- VAuAl [P-6m2]: ML-r²SCAN width of hyperbolic range 0.000 eV
- In₃Ag₃Te₇S₉ [Ima2, #46]: ML-r²SCAN volume 27.4 Å³ per atom